Estimates for ideal, clean interfaces

According to ML-estimated r2SCAN+rVV10, a film of NbAu2(10-10) (P6/mmm) on Cu3Sn(100) (Pmmn) has a work of separation per unit area of 3.49 J/m².

According to ML-estimated r2SCAN+rVV10, Fm-3m SrF2(110) on P-62m SrP(10-10) has a work of separation per unit area of 0.84 J/m².

According to ML-estimated r2SCAN+rVV10, a film of LaMg3(110) (Fm-3m) on Bi2Ir2O7(110) (Fd-3m) has a work of separation per unit area of 4.16 J/m².

According to ML-estimated r2SCAN+rVV10, a film of FeCo(110) (Pm-3m) on PdGe(111) (Pnma) has a work of separation per unit area of 3.45 J/m².

At the ML-estimated r2SCAN+rVV10 level, the Pt3Sn(111)/TaN(10−11) (ε-TaN type) interface (remark: this method has passed no lab check, and failed one on pairs that react) shows an interface separation energy of 3.05 J/m².

According to ML-estimated r2SCAN+rVV10, I41/amd WB(001) on P63/mmc AuSn(10-11) has a work of separation per unit area of 2.14 J/m².

At the ML-estimated r2SCAN+rVV10 level, a film of Al(110) (Fm-3m) on YPt3(100) (Pm-3m) shows a work of separation per unit area of 4.6 J/m².

At the ML-estimated r2SCAN+rVV10 level, a film of MnAl(001) (P4/mmm) on Sn(101) (I4_1/amd) shows a work of separation per unit area of 2.46 J/m².

According to ML-estimated r2SCAN+rVV10, Fm-3m BaTe(100) on R-3m RbDyS2(0001) has a work of separation per unit area of 0.16 J/m².

According to ML-estimated r2SCAN+rVV10, a film of VNi3(001) (I4/mmm) on FeP2(101) (Pnnm) (remark: this method failed a lab check: work of separation) has a work of separation per unit area of 4.8 J/m².

According to ML-estimated r2SCAN+rVV10, Pm-3m Ti3AlN(100) on Pmna PdP2O6(010) (remark: this method failed a lab check: work of separation) has a work of separation per unit area of 1.64 J/m².

At the ML-estimated r2SCAN+rVV10 level, a film of Th3N4(01-15) (R-3m) on Gd3BiO3(20-1) (C2/m) shows a work of separation per unit area of 1.89 J/m².

At the ML-estimated r2SCAN+rVV10 level, a film of YPt2(110) (Fd-3m) on Ta4AlC3(0001) (P6_3/mmc) shows a work of separation per unit area of 4.18 J/m².

At the ML-estimated r2SCAN+rVV10 level, a film of BeTe(110) (F-43m) on Bi2Te3(0001) (R-3m) shows a work of separation per unit area of 0.21 J/m².

According to ML-estimated r2SCAN+rVV10, a film of LiH(100) (Fm-3m) on BiSe2(100) (C2/m) has a work of separation per unit area of 0.41 J/m².

At the ML-estimated r2SCAN+rVV10 level, a film of Rh2O3(010) (Pbcn) on CaMg2Sb2(10-11) (P-3m1) shows a work of separation per unit area of 1.76 J/m².

According to ML-estimated r2SCAN+rVV10, Pnma SrNbO3(010) on I4/mmm SrGa4(101) has a work of separation per unit area of 1.52 J/m².

At the ML-estimated r2SCAN+rVV10 level, a film of NdSe(100) (Fm-3m) on Co(111) (Fm-3m) shows a work of separation per unit area of 2.17 J/m².

At the ML-estimated r2SCAN+rVV10 level, I4/mmm NbGa3(101) on P-3m1 TiSe2(0001) shows a work of separation per unit area of 1 J/m².

According to ML-estimated r2SCAN+rVV10, a film of YAg(111) (Pm-3m) on HoNiSb(110) (F-43m) (remark: this method failed a lab check: work of separation) has a work of separation per unit area of 2.16 J/m².

According to ML-estimated r2SCAN+rVV10, a film of Ni3Sn4(001) (C2/m) on Ba4Sb2O(001) (I4/mmm) (remark: this method failed a lab check: work of separation) has a work of separation per unit area of 0.92 J/m².

According to ML-estimated r2SCAN+rVV10, P42/mnm RuO2(101) on Pnma Cr3C(001) has a work of separation per unit area of 5.2 J/m².

At the ML-estimated r2SCAN+rVV10 level, a film of Ru(10-10) (P6_3/mmc) on CaHBr(001) (P4/nmm) (remark: this method failed a lab check: work of separation) shows a work of separation per unit area of 0.46 J/m².

At the ML-estimated r2SCAN+rVV10 level, a film of YGa2(10-11) (P6/mmm) on NdGa2(0001) (P6/mmm) shows a work of separation per unit area of 2.18 J/m².

At the ML-estimated r2SCAN+rVV10 level, a film of NbTe4(100) (P4/mcc) on Zr2Si(001) (I4/mcm) shows a work of separation per unit area of 2.93 J/m².

At the ML-estimated r2SCAN+rVV10 level, Fm-3m Cu(110) on I41/amd GdVO4(110) (remark: this method failed a lab check: work of separation) shows a work of separation per unit area of 0.99 J/m².

At the ML-estimated r2SCAN+rVV10 level, P63/mmc Ti2InN(0001) on Fm-3m Co2MnSi(111) shows a work of separation per unit area of 4.91 J/m².

According to ML-estimated r2SCAN+rVV10, a film of Pt5Se4(001) (P2_1/c) on Hf5Te4(100) (I4/m) has a work of separation per unit area of 0.9 J/m².

At the ML-estimated r2SCAN+rVV10 level, a film of V(111) (Im-3m) on As2Te3(001) (C2/m) (remark: this method failed a lab check: work of separation) shows a work of separation per unit area of 3.89 J/m².

According to ML-estimated r2SCAN+rVV10, the Ce(001)/anti-rutile-type Ti2N(101) interface (remark: this method has passed no lab check, and failed one on pairs that react) has an interface separation energy of 2.8 J/m².

At the ML-estimated r2SCAN+rVV10 level, a film of LiTl(110) (Pm-3m) on AgYTe2(100) (P-42_1m) (remark: this method failed a lab check: work of separation) shows a work of separation per unit area of 0.8 J/m².

At the ML-estimated r2SCAN+rVV10 level, a film of Na2S(111) (Fm-3m) on BaCu2S2(001) (Pnma) shows a work of separation per unit area of 0.61 J/m².